formula  space group  system  theory  remark  result
HfO₂–ZrO₂–SiO₂–Ta₂O₅ glass (73.8 mol% HfO₂, 15.4 mol% ZrO₂, 8.2 mol% SiO₂, 2.6 mol% Ta₂O₅)  -  -  ML-r2SCAN with HSE06's shift  a learned potential made the glass; this method failed a lab check  predicted optical band gap (Tauc) 5.23 eV
rhombohedral lithium aluminum oxide  R-3m  nickel substituting for lithium  ML-HSE06  further charges may be stable  (1+/0) defect level above the top of the valence band 4.73 eV
rhombohedral CaZn₃TeSe₃F₂₄  R-3  -  ML-PBEsol+U  -  εs 7.1
monoclinic Li₄PdZrO₆  C2  -  ML-HSE06  -  predicted electronic band gap 3.58 eV
Au (001)/CuAl2-structured Ni₂B (112) interface  -  -  ML-r2SCAN+rVV10  this method failed a lab check  ideal work of separation (W_sep) 2.99 J m-2
tetragonal Ca₂Mg₈CuNi₄Au  P4/nmm  (112) face  ML-r2SCAN  -  electron work function 3.51 eV
rhombohedral indium gallium zinc oxide  R3m  iridium substituting for oxygen, defect formation energy minimized over growth conditions  ML-r2SCAN with HSE06 band edges  further charges may be stable  formation energy with the Fermi level at midgap 2.48 eV
Na4ZnAs2  R-3m  Zn vacancy  ML-HSE06  further charges may be stable  (1+/0) defect level above the top of the valence band 0.67 eV
amorphous SiO2/HfO2 with an oxide layer of 75% Cs and 25% Dy  -  -  ML-r2SCAN  a learned potential made the glass; this method failed a lab check; the HfO2 is largely crystalline  ΔVth -1.769 V
tetragonal Y₂CoPt₃Al₄  P-4m2  -  ML-r2SCAN  -  plasma frequency ωp 3.46 eV
Pm-3m LaSn₃ (111)/P2₁2₁2₁ KAs (001) junction  -  -  ML-r2SCAN+rVV10  this method failed a lab check  separation work 0.50 J m-2
BaCd2O3  Cmmm  neutral Cd vacancy, Cd-rich  ML-r2SCAN  -  energy of formation 3.71 eV
amorphous P4Te77Se19  -  -  ML-r2SCAN+rVV10  a learned potential made the glass  energy of formation from the elements 0.12 eV/atom
tetragonal Sc₂VGaN  P4/mmm  (111) face  ML-r2SCAN  -  electron work function 4.10 eV
Pbca HfO₂ (001) with a C222₁ Y₃TaO₇ (010) overlayer  -  -  ML-r2SCAN+rVV10 with HSE06 band edges  -  valence-band offset (Y₃TaO₇ minus HfO₂) 1.90 eV
film of a-Ti₀.₈Sc₀.₂O₁.₉ on 4H-SiC  -  -  ML-r2SCAN with hybrid band edges  a learned potential made the glass; this method failed a lab check  electron injection barrier -0.36 eV